Machine-learning estimates for known or invented materials (not first-principles results):

When a (101̄7) slab of rhombohedral Mg₂Zn₈Cu [#166] is calculated with ML-r²SCAN+rVV10, the work function is 4.2 eV. We ran ML-DFT-r2SCAN on a (001) slab of monoclinic Eu₃Tl₂ [#10] and found that its work function is 2.7 eV. When the (3-1-24) surface of Ti6Ta7N14 [R-3] is calculated with ML-DFT-r2SCAN, the work function is 3.2 eV. When a (0001) slab of rhombohedral Ba₇Ga₄Fe₄Ge₁₁ [#166] is calculated with ML-DFT-r2SCAN, the work function is 2.5 eV. When the (10-11) surface of Sc2Al4C5 [R-3m] is calculated with ML-DFT-r2SCAN, the work function is 4.0 eV. When a (116) slab of tetragonal Sr₂Mn₂InN₅ [#119] is calculated with ML-DFT-r2SCAN, the work function is 3.3 eV. We ran ML-DFT-r2SCAN on a (101̄0) slab of hexagonal Ce₂Co₅B₂ [#194] and found that its work function is 3.4 eV. We ran ML-DFT-r2SCAN on a (100) slab of tetragonal CeIn₂Al₂ [#129] and found that its work function is 3.9 eV. We ran ML-DFT-r2SCAN on a (011) slab of orthorhombic Rh₂B [#62] and found that its work function is 4.9 eV. We ran ML-DFT-r2SCAN on the (0001) surface of Zr2Mn3Ir [R-3m] and found that its work function is 3.3 eV. We ran ML-DFT-r2SCAN on the (10-10) surface of Mg2Pt3Si [P63/mmc] and found that its work function is 4.2 eV. We ran ML-DFT-r2SCAN on the (332) surface of LiMg4Cd2Ga [I4/mcm] and found that its work function is 3.8 eV. We ran ML-DFT-PBEsol on a (101) slab of tetragonal ZrTiPd [#129] and found that its work function is 3.7 eV. When a (201) slab of tetragonal Ni₉Zr [#83] is calculated with ML-DFT-r2SCAN, the work function is 4.5 eV. We ran ML-DFT-r2SCAN on a (0001) slab of rhombohedral Mg₂B₂HPd [#166] and found that its work function is 3.8 eV. We ran ML-DFT-r2SCAN on a (101) slab of monoclinic Tm₂C₂Sb [#15] and found that its work function is 3.6 eV. When a (001) slab of orthorhombic Ca₅Sm₂Ti [#63] is calculated with ML-DFT-PBEsol, the work function is 3.0 eV. We ran ML-DFT-r2SCAN on a (100) slab of monoclinic Lu₆BeS₅ [#12] and found that its work function is 2.8 eV. When a (112̄2) slab of hexagonal Y₅Sb₃O [#193] is calculated with ML-DFT-r2SCAN, the work function is 3.2 eV. When a (100) slab of monoclinic Lu₅HfC₄ [#12] is calculated with ML-r²SCAN+rVV10, the work function is 3.3 eV. When a (150) slab of orthorhombic Hf₄Re₃O [#65] is calculated with ML-DFT-r2SCAN, the work function is 3.9 eV. When the (130) surface of Mo2Mg [Cmcm] is calculated with ML-DFT-r2SCAN, the work function is 3.9 eV. We ran ML-DFT-r2SCAN on a (001) slab of tetragonal PtAl₅ [#140] and found that its work function is 4.3 eV. We ran ML-DFT-r2SCAN on a (0001) slab of hexagonal Pr₂Co₂Cl [#187] and found that its work function is 3.5 eV. We ran ML-r²SCAN+rVV10 on a (101) slab of monoclinic MgHf₂Ga₃ [#12] and found that its work function is 4.2 eV. When a (112̄0) slab of trigonal Y₅Sc₂Mn₂W₃C₂ [#156] is calculated with ML-DFT-r2SCAN, the work function is 3.2 eV. We ran ML-DFT-r2SCAN on the (112) surface of TiNb3Zn [P4mm] and found that its work function is 4.3 eV. When a (011̄1) slab of rhombohedral Ir₅Ge₃ [#166] is calculated with ML-DFT-r2SCAN, the work function is 5.0 eV. We ran ML-DFT-r2SCAN on a (230) slab of orthorhombic IrNi₃ [#31] and found that its work function is 5.0 eV. We ran ML-DFT-r2SCAN on a (021) slab of monoclinic Sc₃GeTe₂ [#15] and found that its work function is 3.5 eV. When a (012) slab of orthorhombic La₂CuGeCo₂ [#69] is calculated with ML-DFT-r2SCAN, the work function is 3.3 eV. We ran ML-DFT-r2SCAN on the (010) surface of Zn3SbPt14 [Pnma] and found that its work function is 5.1 eV.